Estimates for ideal, clean interfaces

Crystal  Method  Remark  Ideal work of separation [J/m2]
P63/mmc Ti2InN(0001) on Fdd2 Y3Ge5(011)  ML-predicted r2SCAN+rVV10  -  3.54
Tl(0001)/Hf-terminated orthorhombic perovskite-structured SrHfO3(010) stack  ML-predicted r2SCAN+rVV10  this method failed a lab check: a work of adhesion's change between two substrates  0.63
Ba2PbO4(112) (I4/mmm) on AgCu2PS4(010) (Pmn21)  ML-predicted r2SCAN+rVV10  -  0.74
RhTe(10-10) (P63/mmc) on MnGa(001) (P4/mmm)  ML-predicted r2SCAN+rVV10  -  2.76
PrB6(111) (Pm-3m) on Al(111) (Fm-3m)  ML-predicted r2SCAN+rVV10  -  1.38
LiGa(110) (Fd-3m) on CuGaO2(01-12) (R-3m)  ML-predicted r2SCAN+rVV10  this method failed a lab check: work of separation  1.31
Ta2Ni(110) (I4/mcm) on HfS2(0001) (P-3m1)  ML-predicted r2SCAN+rVV10  this method failed a lab check: work of separation  2.09
La2O2S(0001) (P-3m1) on Rb2PtS2(011) (Immm)  ML-predicted r2SCAN+rVV10  -  0.42
CsCl(110) (Pm-3m) on ZnGa2Te4(100) (I-4)  ML-predicted r2SCAN+rVV10  -  0.18
MgCu2(110) (Fd-3m) on Ni3C(01-12) (R-3c)  ML-predicted r2SCAN+rVV10  -  3.67
Fm-3m Be2C(111) on P-3m1 PtS2(0001)  ML-predicted r2SCAN+rVV10  -  0.62
LaFeO3(110) (Pnma) on ZrSe2(0001) (P-3m1)  ML-predicted r2SCAN+rVV10  -  0.33